| Formula | Space group | Case | Theory | Formation enthalpy [eV] |
|---|---|---|---|---|
| MgScHf2N4 | Imma | neutral N vacancy, N-rich | ML-r2SCAN | 4.52 |
| monoclinic SrB₂Se₄ | P2₁/c | neutral vacancy on the selenium sublattice, Se-rich | ML-r2SCAN+rVV10 | 2.50 |
| tetragonal lanthanum iron iridium carbide (La₂FeIr₅C₂) | P4/mbm | neutral vacancy on the iron sublattice, Fe-rich | ML-r2SCAN | 0.56 |
| Sr2Ge7O16 | P-4b2 | neutral O vacancy, O-rich | ML-r2SCAN | 3.56 |